Estimates, from a fitted model

Each compound, then its ML-estimated band gap [eV]
NdSb₀.₄Te₁.₆ is 0.49
ZnS₀.₉₅O₀.₀₅ is 3.39
SnPdS₃ is 1.57
K₀.₈Fe₀.₈₅Ni₀.₇₅Se₂ is 0.59
Zn₀.₉₈₆Te₀.₇₅₅Sb₀.₁₉₄₃Ga₀.₀₆₄₈ is 1.54
Fe₀.₉₅Cd₀.₀₅N₂C₂S₂ is 3.24
Na0.01K0.99Zn4P3 is 1.41
RbY0.9Ga0.1S2 is 3.73
Sr₂CsSi₃ is 0.80
ZnO₀.₀₁Se₀.₉₉ is 2.61
Al2Ti2O5Se2 (I4/mmm) is 1.35
Sm₂PtS₅ is 1.41
Cs2HgTe8Se3 is 1.03
As₃Pr₂S₁₀ is 2.13
Ga₃AsP₂ is 2.08
CuTbTe₄ is 0.35